According to ML-r²SCAN, c-BN (001) with a PdSn overlayer has an interface energy per unit area of 5.04 J m-2.
At the ML-r²SCAN level, the (041) surface of CoIr5Ga6 [No. 65] shows a work function Φ of 4.78 eV.
According to an ML model of a dielectric-dependent hybrid with spin–orbit coupling, the junction between β-Al0.25In0.25Ga1.5O3 and β-(In0.125Ga0.875)2O3 grown on β-Al0.75In0.25GaO3(001) (remark: this method failed a lab check) has a band offset VBM(β-Al0.25In0.25Ga1.5O3) − VBM(β-In0.25Ga1.75O3) of 0.01 eV.
At the ML-r²SCAN level, Ti3Nb7B20 [No. 47] shows a shear modulus of 231 GPa.
According to ML-r2SCAN+rVV10, non-crystalline Te-As-Bi (34 at.% As and 15 at.% Bi, balance Te) (remark: a learned potential made the glass) has a Young's modulus E of 21.1 GPa.
According to ML-r²SCAN, Ti15S16 [No. 8] has a shear modulus of 85 GPa.
According to ML-HSE06+D3, KTe2O4F5 [No. 13] has a formation energy of -1.70 eV/atom.
At the ML-r²SCAN level, non-crystalline (In0.67Al0.29Ga0.04)2O3 (remark: a learned potential made the glass) shows a zero-frequency dielectric constant of 13.8.